Calculated results with some random noise added

Q: What does approximate HSE06 hybrid DFT give for a nitrogen–titanium defect pair (N_O–Ti_Hf) in baddeleyite-type HfO₂?
A: The binding energy (positive if they attract) (between neutral defects) is 0.64 eV.

Task: estimate the approximate HSE06 hybrid DFT result for Cl on O's site next to Mg on Al's site in α-Al2O3 (R-3c).
Answer: binding energy (positive if they attract) (Cl_O(+1) + Mg_Al(+1) → Cl_O–Mg_Al(+2)) 0.72 eV

Q: What does approximate HSE06 hybrid DFT give for Y on Ca's site next to a vacancy of F in CaF2 (Fm-3m)?
A: The binding energy (positive if they attract) (Y_Ca(+1) + v_F(+1) → Y_Ca–v_F(+2)) is -0.85 eV.

Q: What does approximate HSE06 hybrid DFT give for Al on Si's site next to B on Si's site in beta-Si3N4 (P63/m)?
A: The binding energy (positive if they attract) (Al_Si(0) + B_Si(0) → Al_Si–B_Si(0)) is 0.69 eV.

Task: estimate the approximate HSE06 hybrid DFT result for F on O's site next to Li on Zn's site in InGaZnO4 (P2/m) (an ordered alloy).
Answer: transition level above valence band (+2/+1) -0.43 eV

Task: estimate the approximate HSE06 hybrid DFT result for a calcium–nitrogen defect pair (Ca_La–N_O) in rhombohedral perovskite LaAlO₃.
Answer: transition level above valence band (-1/-2) 1.73 eV

Q: What does approximate HSE06 hybrid DFT give for an iron–magnesium defect pair (Fe_Ga–Mg_Ga) in β-Ga₂O₃ (C2/m, #12)?
A: The transition level above valence band (+1/0) is 0.55 eV.

Q: What does approximate HSE06 hybrid DFT give for Si on Ge's site next to a vacancy of O in α-quartz GeO2 (P3121) (remark: Si_Ge–v_O(+2) may not be converged)?
A: The transition level below conduction band (+2/0) is 2.79 eV.